Predictions of a model fitted to DFT for known or invented materials.

compound, symmetry, method, interband ε2 (5 eV)
ScZr2Mg, P4/mmm, ML-DFT-r2SCAN, 5.4
LuBi2, "P6/mmm, No. 191", ML-DFT-r2SCAN, 7.8